Machine-learning estimates for possibly hypothetical materials (not calculations)

| formula | symmetry | case | method | remark | result |
|---|---|---|---|---|---|
| CaMg3Zr4O12 | Im-3 | at 300 K | ML-r²SCAN | - | isotopically pure lattice thermal conductivity 2.54 W/m·K |
| 1L-PdSe2/TiC(100) interface | - | - | ML-r2SCAN+rVV10 with HSE06 band edges | this method failed a lab check | barrier height Φ_Bn 0.93 eV |
| AuPd2Pt | I4/mmm | - | ML-r²SCAN | - | bulk modulus B_0 196 GPa |
| NaCl·2H2O | P21/c | V_{H} | ML-r2SCAN+rVV10 with HSE06 band edges | further charges may be stable | (+/0) thermodynamic transition level above the valence band edge 1.56 eV |
| Zn8Co8GeMoAu12 | R-3 | - | ML-r²SCAN | - | resistivity ρ at 300 K 30.8 μΩ cm |
| Pt3Sn(111)/HfGeO4(001) interface | - | - | ML-r2SCAN+rVV10 with HSE06 band edges | - | barrier height Φ_Bn 2.15 eV |
| Hf6CoGe2 | P-62m | - | ML-r²SCAN | - | plasma frequency 3.58 eV |
| melt-quenched amorphous Si–Ta–Ti–Y–O (15.2 at.% Si, 10 at.% Ta, 3.5 at.% Ti, 3.5 at.% Y and 67.7 at.% O) | - | - | an ML model of a learned potential | - | ρ_mass 4.23 g/cm3 |
| β-In0.25Al0.75GaO3/β-Ga0.5Al1.5O3 heterostructure, coherently strained to (−201)-oriented β-Ga2O3 | - | - | an ML model of a dielectric-dependent hybrid+SOC | this method failed a lab check | hole barrier from the first layer into the second layer 0.42 eV |
| P-3m1 SrZn2As2(10-11)/C2/c Li3TaO4(001) heterojunction | - | - | ML-r2SCAN+rVV10 with HSE06 band edges | - | hole barrier from the film into the substrate 4.41 eV |
| K2Ca3Rh9P7 | P-6 | (11-21) surface | ML-r²SCAN | - | hydrogen adsorption energy calculated with the r²SCAN functional -0.72 eV |
| Fe6TeO12 | R-3 | Te_{Fe}, in the growth that favours it most | ML-r2SCAN with HSE06 band edges | further charges may be stable | ΔH_f (E_F = E_VBM + E_g/2) 1.43 eV |
| SrTe2 | I4/mcm | at 300 K | ML-r2SCAN+rVV10 | - | isotopically pure lattice thermal conductivity 2.07 W/m·K |
| Ti2TaGe | C2/m | (401) surface | ML-r²SCAN | - | E_vac − E_F 3.96 eV |
| BaSrBTaO6 | F-43m | (211) surface | ML-r²SCAN | - | surface formation energy 1.06 J m-2 |
| SrAlO(BO3) | Pccn | - | ML-r²SCAN | - | electronic part of the relative permittivity (ε_el) 2.60 |